Approximate values: calculated results with some random noise added.

Approximate HSE06 with spin–orbit coupling | the interface of ZnSe$_{0.125}$S$_{0.875}$ with ZnS, pseudomorphic on Zn$_{0.9375}$Cd$_{0.0625}$S(110) | electron barrier from the first layer into the second | about -0.17 eV
With approximate r2SCAN, the segregation energy (from the interior of Ge) for interstitial lithium at the interface of germanium grown on (001)-oriented silicon (1.69·10¹⁴ at./cm²) is -0.12 eV.
The entry for Ge on Zr's site next to interstitial F in monoclinic ZrO2 (P21/c) (remark: Ge_Zr–F_i can rearrange into a lower defect) records the approximate HSE06 transition level above valence band (-1/-3) as 3.27 eV.
Going by approximate HSE06, the segregation energy (from the interior of Ge) for In in place of Ge at the interface of GaAs on Ge(110) (1.46×10¹⁴ per cm²) should be -0.2 eV.
The approximate HSE06 with spin–orbit coupling result for the hole barrier from the first layer into the second of In0.25Al0.1875Ga0.5625P/Al0.5Ga0.5As on GaAs(001) is about -0.3 eV.
Here the binding energy (positive if they attract) (between neutral defects) for the lutetium–copper complex (Lu$_{Hf}$–Cu$_{i}$) in monoclinic HfO$_2$ is given by approximate HSE06 as about 4.8 eV.
The free energy of segregation to grain boundaries obtained with approximate r2SCAN for Zn dissolved in Ag at 550 K is -0.36 eV.
Result for diffusion of the Si$_{Ti}$-V$_{Ti}$ complex in rock-salt TiN (Fm$\bar{3}$m) (remark: The lowest form has the vacancy as far from the guest as the definition allows, so they may repel, and be kept together only by the definition), approximate r2SCAN level, migration barrier (in all three dimensions): 3.4 eV.
As for S in place of Ge or Si at the interface of Si0.75Ge0.25 on Si(001) (1.69×10¹⁴ per cm²) (remark: the alloy is an ordered stand-in), the segregation energy (from the interior of Si0.75Ge0.25) with approximate r2SCAN comes out at about -0.01 eV.
Using approximate r2SCAN+rVV10 with HSE06 band edges, we find that the conduction offset (film less substrate) for MgSe (100) covered by InGaAs$_2$ (001) [zincblende (100)] is -1.2 eV.
The approximate PBE0 prediction for the transition level above valence band (0/-1) of the calcium–zirconium complex (Ca$_{Al}$–Zr$_{Al}$) in α-Al$_2$O$_3$ (R$\bar{3}$c) is about 7.2 eV.
The metastable transition level above valence band (-1/-2) obtained with approximate HSE06 for the carbon–lanthanum complex (C$_{O}$–La$_{Zr}$) in monoclinic ZrO$_2$ (P2$_1$/c) is about 3.80 eV.
According to approximate r2SCAN, the partition energy (inside Si less inside Si0.75Ge0.25) for Al_Ge or Al_Si at the interface between Si and the Si$_{0.75}$Ge$_{0.25}$(001) substrate (1.66·10¹⁴ at./cm²) (remark: the alloy is an ordered stand-in) equals 0.20 eV.
